The numbers that follow are not calculations or measurements: all are machine-learned estimates of what the specified method would give. Some random noise has been added.

The ML-HSE06 number for the pair binding energy (neutral pair from neutral constituents, energy released on pairing) of a Ba$_{B}$-Fe$_{i}$ pair in cubic BAs (No. 216) is 2.6 eV.
The table lists the ML-r2SCAN best-site segregation energy (interface minus semiconductor interior) for In at a site normally held by Si at the interface that Si (110) forms with GdSi2 (remark: an idealized interface) as about -1.57 eV.
The ML-r2SCAN functional places the relaxed work of separation (impurity left on the energetically preferred surface) for an interface holding 10.7 Mn atoms per square nanometre between Co (0001) and rutile-type TiO2 (101) (remark: not checked against measurements) at 1.9 J/m2.
The entry for a layer of Nb (110) on a substrate of NaCl (110) with 1/3 ML of H sandwiched between them (remark: not checked against measurements) records the ML-r2SCAN work of separation (relaxed separated slabs minus the joined interface, per unit area, with the impurity on its preferred side) as 0.4 J/m2.
ML-HSE06 association energy for neutral defects (isolated defects minus complex) for a defect pair of the silver interstitial and zinc on the silicon site in zinc-blende SiGe (F4̄3m, ordered alloy structure): about 1.3 eV.
For the relaxed film-substrate work of separation for Au (111) in contact with MoC (10-10) across an interface containing 12.2 atoms of O per square nanometre (remark: this method has passed no lab check, and failed one on pairs that react), the ML-r²SCAN+rVV10 value is 0.5 J/m2.
The ML-r²SCAN+rVV10 prediction for the work of adhesion (energy per area to part the interface into relaxed surfaces, leaving the impurity where the energy is lower) of a film of Ir (111) on Pd2Si (11-21) with a sheet density of 1.9e14 F atoms per cm² at the interface (remark: this method has passed no lab check, and failed one on pairs that react) is about 2.85 J/m2.
The entry for a vacancy with one Al and three P on neighbouring lattice sites in diamond-cubic Ge (Fd-3m) records the ML-HSE06 overall cluster binding energy (all species neutral, positive when more stable than the fully separated parts) as 4.6 eV.
The relaxed separation energy per unit area that ML-r²SCAN+rVV10 assigns to Co (0001) on TiO2-terminated SrTiO3 (001) with N at 2/3 monolayer coverage between them (remark: this method failed a lab check: a work of adhesion's change between two substrates) is 0.5 J/m2.
Question: For Pb (111) deposited over 4.9e14 atoms/cm² of Cl on Si-terminated RuSi (111) (remark: not checked against measurements), what is the film-substrate work of separation (including relaxation, with the impurity remaining on the surface where it is more stable) in ML-r2SCAN? Answer: 0.1 J/m2.
This section concerns the Ba–Zn complex (Ba(Ge)–Zn(Ge)) in Ge, whose pair binding energy (neutral pair from neutral constituents, positive = bound) in ML-HSE06 is 1.44 eV.
The entry for substitutional C on the Si site placed at the Y5Ge3-on-Si (100) interface (remark: an idealized interface) records the ML-r2SCAN segregation energy per dopant atom as -1.0 eV.
ML-HSE06 pairing energy (neutral defects, isolated defects minus complex) for Pt at an interstitial site paired with an Ag-for-Ga substitution in zinc-blende GaSb (F-43m): 1.4 eV.
For the bulk-to-interface segregation energy for substitutional In at the junction of AgZn and Si (111) (remark: an idealized interface), the ML-r2SCAN value is -1.18 eV.
We consider interstitial Pt complexed with interstitial vanadium in α-tin monoxide, for which the ML-HSE06 binding energy Eb (energy released on pairing) for neutral defects is 1.2 eV.
ML-HSE06 binding energy (positive if they attract) (between neutral defects) for the Y_Ge-B_Ge complex in zinc-blende Si0.5Ge0.5 (ordered alloy structure): 0.3 eV.
The ML-HSE06 data give the neutral-interstitial binding energy for one Nb atom in an interstitial position held at the vacancy-centred ZnV cluster in diamond cubic Si (Fd-3m, cubic) as about 2.6 eV.
